Surrogate-model predictions

Formula	Space group	System	Method	Result
Si	-	pair made of a chromium interstitial defect and an iron interstitial defect (Crᵢ–Feᵢ)	surrogate DFT-HSE06	association energy (> 0 is attractive) for (Crᵢ-Feᵢ)²⁺ formed from Crᵢ⁺ + Feᵢ⁺ 0.14 eV
beta-Ga2O3	C2/m	Zn on Ga's site next to interstitial C	surrogate DFT-HSE06	association energy (> 0 is attractive) for (Zn_Ga-Cᵢ)⁻ formed from Zn_Ga⁻ + Cᵢ⁰ 0.32 eV
4H-SiC	P6₃mc, hexagonal	pair made of a substitutional bismuth impurity at the carbon site and a substitutional magnesium impurity at the silicon site (BiC–MgSi)	surrogate DFT-HSE06	association energy (> 0 is attractive) for (Bi_C-Mg_Si)⁰ formed from Bi_C⁺ + Mg_Si⁻ 2.1 eV
monoclinic ZrO₂	-	pair made of a substitutional arsenic impurity at the zirconium site and a substitutional phosphorus impurity at the oxygen site (AsZr–PO)	surrogate DFT-HSE06	association energy (> 0 is attractive) for (As_Zr-P_O)⁸⁺ formed from As_Zr⁺ + P_O⁷⁺ -0.27 eV
GaN	-	pair made of a substitutional lithium impurity at the gallium site and a substitutional selenium impurity at the nitrogen site (LiGa–SeN)	ML-estimated DFT-HSE06	association energy (> 0 is attractive) for neutral defects 4.04 eV
zircon-type HfSiO₄	-	pair made of a substitutional boron impurity at the silicon site and a fluorine interstitial defect (B_Si–Fᵢ)	ML-predicted DFT-HSE06	association energy (> 0 is attractive) for (B_Si-Fᵢ)²⁻ formed from B_Si⁻ + Fᵢ⁻ -0.41 eV
ZnTe	F-43m	Se on Te's site next to a vacancy of Te	surrogate DFT-HSE06	association energy (> 0 is attractive) for neutral defects 0.23 eV
zinc-blende Si₀.₅Ge₀.₅	F4̄3m, cubic	pair made of a substitutional selenium impurity at the germanium site and an oxygen interstitial defect (Se_Ge–Oᵢ), alloy with ordered site occupancy	ML-estimated DFT-HSE06	association energy (> 0 is attractive) for E_F = E_v + E_g/2 0.25 eV